Estimates, from a fitted model

props['Li0.08Na0.92 (Im-3m)']['ML-estimated Young's modulus'] = '6.9 GPa'